Approximate values: calculated results with some random noise added.

Density functional theory with approximate r2SCAN puts the lowest energy found relative to the nearest pair (charge -3, 4.2 Å apart) for the Ga_Hf-C_O associate in ordered Hf₀.₅Zr₀.₅O₂ (Pc, ordered alloy structure) at about 0.38 eV.
Question: For the V_O-Ca_Y associate in cubic Y₂O₃ (Ia3̄), what is the lowest energy found relative to the nearest pair (charge +1, 4.33 Å apart) in approximate r2SCAN? Answer: 0.40 eV.
Density functional theory with approximate r2SCAN puts the lowest energy found relative to the nearest pair (charge -2, 4.54 Å apart) for the V_Ga-O_N associate in wurtzite GaN at 1.43 eV.
For the lowest energy found relative to the nearest pair (charge +1, 3.68 Å apart) for the V_O-Mg_Sc associate in cubic Sc₂O₃ (Ia3̄), the approximate r2SCAN value is about 0.6 eV.
As for the In_Ga-Ca_Ga associate in wurtzite GaN, the lowest energy found relative to the nearest pair (charge -1, 4.5 Å apart) with approximate r2SCAN comes out at about -0.09 eV.
Density functional theory with approximate r2SCAN puts the lowest energy found relative to the nearest pair (charge -2, 3.89 Å apart) for Ge on Si's site next to Mg on Si's site in β-Si3N4 (P63/m) (remark: Ge_Si–Mg_Si(-2) is lower with its parts further apart) at about 0.16 eV.
Applied to Ti on Hf's site next to a vacancy of O in monoclinic HfO2 (P21/c), approximate r2SCAN gives the lowest energy found relative to the nearest pair (charge +2, 4.87 Å apart) as 0.1 eV.
Method: approximate r2SCAN; property: lowest energy found relative to the nearest pair (charge +1, 4.47 Å apart); structure: the F_O-Al_Y associate in cubic Y₂O₃; value: 0.63 eV.
The entry for the V_O-Zr_Y associate in cubic Y₂O₃ records the approximate r2SCAN lowest energy found relative to the nearest pair (charge +3, 4.51 Å apart) as 0.08 eV.
